1. In2PtS4 (space group #1): ML-r2SCAN+rVV10 bulk modulus 47.7 GPa
2. Dy/β-Ga2O3(100) Schottky contact: ML-r²SCAN specific interfacial energy -6.87 J m⁻²